{"compound": "tetragonal ScV5Ru6", "space_group": "I-42m", "method": "ML-r2SCAN", "width of hyperbolic range [eV]": 0.000}
{"compound": "hexagonal SrNb6Sn6", "space_group": "P6/mmm", "method": "ML-r2SCAN", "width of hyperbolic range [eV]": 0.000}
{"compound": "orthorhombic CoCu2Se4", "space_group": "Imma", "method": "ML-r2SCAN", "width of hyperbolic range [eV]": 0.000}
{"compound": "Ca4NiIn3", "space_group": "Pm", "method": "ML-r2SCAN", "width of hyperbolic range [eV]": 0.005}
{"compound": "tetragonal YLa3Au4", "space_group": "I4/mmm", "method": "ML-r2SCAN", "width of hyperbolic range [eV]": 0.000}
{"compound": "Sr2Ag4Mg3Al", "space_group": "P-4m2", "method": "ML-r2SCAN", "width of hyperbolic range [eV]": 0.000}
{"compound": "orthorhombic Nb5Ni2Sb5Pt", "space_group": "Cmcm", "method": "ML-r2SCAN+rVV10", "width of hyperbolic range [eV]": 0.000}
{"compound": "tetragonal Sr2Ni3AgSn4", "space_group": "P-4m2", "method": "ML-r2SCAN", "width of hyperbolic range [eV]": 0.000}
{"compound": "SrNi4Ta", "space_group": "Cmmm", "method": "ML-r2SCAN", "width of hyperbolic range [eV]": 0.000}
{"compound": "hexagonal Ta2Si", "space_group": "P63/mmc", "method": "ML-r2SCAN", "width of hyperbolic range [eV]": 0.000}
{"compound": "tetragonal ZrNi2Zn", "space_group": "P4/mmm", "method": "ML-r2SCAN", "width of hyperbolic range [eV]": 0.000}
{"compound": "Hf8Bi", "space_group": "I4/mmm", "method": "ML-r2SCAN", "width of hyperbolic range [eV]": 0.000}
{"compound": "Nb2CS", "space_group": "P63/mmc", "method": "ML-r2SCAN", "width of hyperbolic range [eV]": 0.000}
{"compound": "tetragonal PdMg2IrIn", "space_group": "P4/mmm", "method": "ML-r2SCAN", "width of hyperbolic range [eV]": 0.000}
{"compound": "orthorhombic Ag2Nb3S6", "space_group": "Cmc21", "method": "ML-r2SCAN", "width of hyperbolic range [eV]": 0.272}
{"compound": "hexagonal Sc3Mo2Mg3", "space_group": "P63/mcm", "method": "ML-r2SCAN", "width of hyperbolic range [eV]": 0.000}